# Estimates from a network trained on simulations for materials that may not exist

Ti2CCl2/single-layer antimony telluride by ML-r2SCAN+rVV10 -> rigid work of separation 0.22 J m-2
magnesium/gallium nitride (10-10) stack by ML-r2SCAN with HSE06 band edges (remark: this method failed a lab check) -> Schottky barrier Φn 1.21 eV